# Approximate values from a learned model for possibly hypothetical materials (not calculations)

[ML-r2SCAN+rVV10] a-Te30Hf3.3O66.7 (remark: a learned potential made the glass): Young's modulus E = 49 GPa
[ML-r2SCAN+rVV10] a-Zn18.7Sn11.8W5.3Ga2.3O61.8 (remark: a learned potential made the glass): Young's modulus E = 97 GPa